Surrogate-model predictions

The Ag_Al-Be_i pair in alpha-Al2O3 was studied in ML-estimated HSE06, where its neutral complex dissociation energy equals 10.8 eV.
Within ML-HSE06, interstitial vanadium adjacent to a nitrogen vacancy defect in alpha-GaN (remark: shallow levels aren't counted) is found to have a transition level above valence band (+2/+1) of 2.01 eV.
A nearest-neighbor pair of Ti in place of one Si atom and substitutional Cl on the C sublattice in 4H-SiC was studied in ML-predicted HSE06, where its fixed-charge binding energy (q = +1) equals 1.56 eV.
One Be atom in place of a host Ga atom immediately neighbouring F at an interstitial site in β-Ga2O3 was studied in ML-estimated HSE06, where its E_B (neutral) equals 0.99 eV.
Within surrogate HSE06, P on Si's site next to interstitial Cr in c-Si is found to have a binding energy of the +2 complex of -0.44 eV.
The N_O-Li_i pair in monoclinic ZrO2 (P21/c) was studied in surrogate HSE06, where its equilibrium binding energy at mid-gap equals 0.37 eV.
Within estimated HSE06, substitutional La on the Hf sublattice beside Ag in place of one Hf atom in monoclinic HfO2 (P21/c) is found to have a neutral-state association energy of 1.08 eV.
The nearest-neighbour pair of B substituting for C and substitutional In on the C site in diamond was studied in ML-HSE06, where its charge-neutral pair binding energy equals 2.79 eV.